Estimated by a model fitted to DFT

estimated r2SCAN+rVV10 predicts that Al-terminated 312 MAX-structured Ti₃AlC₂(0001) covered by Rh(001) (remark: this method has passed no lab check, and failed one on pairs that react) has a work of separation of 5.59 J/m². estimated r2SCAN+rVV10 gives Ga(010) on RuSi(110) (caesium chloride structure) (remark: this method has passed no lab check, and failed one on pairs that react) a work of separation of 2.4 J/m².